{"formula": "FCu2Ga", "sg": "Imm2", "xc": "ML-r2SCAN", "least unscreened plasma energy over polarisations [eV]": 3.24}
{"formula": "NiZrSi2", "sg": "Cmcm", "xc": "ML-r2SCAN", "absorption of a small sphere in water (400 to 700 nm) [μm²/μm³]": 13.2}
{"formula": "YAgO2", "sg": "Pna2_1", "xc": "ML-r2SCAN", "vibrational free energy (1000 K) [meV/atom]": -338}
{"formula": "GaScGe", "sg": "P-6m2", "xc": "ML-r2SCAN", "permittivity at 633 nm (ε1)": -1.1}